Surrogate-model predictions

compound & theory & remark & work of separation (WoS) [J/m2] \\
\hline
P63/mmc Ti(0001) on I-42m Cu2HgSiTe4(001) & surrogate r2SCAN+rVV10 & this method failed a lab check: work of separation & 2.55 \\
Pd$_{3}$Sn (111) on erbium arsenide (100) & surrogate r2SCAN+rVV10 & - & 1.83 \\